Ga7Ge3Se90 glass (at.%)
functional: an ML model of a learned potential
density (d): 4.14 g/cm3

In0.9375Ga0.0625As/In0.8125Al0.1875As0.875P0.125 on InP(001)
functional: ML-HSE06+SOC
remark: this method failed a lab check
CBO (second layer − the first layer): 0.32 eV

C8H9NO5S (space group P1), at 300 K
functional: ML-r2SCAN meta-GGA
isotope-pure lattice thermal conductivity (LTC): 1.49 W/(m K)

Na2GaBSe4 (space group I-4)
functional: ML-HSE06 hybrid DFT
static dielectric constant ε_0: 9.6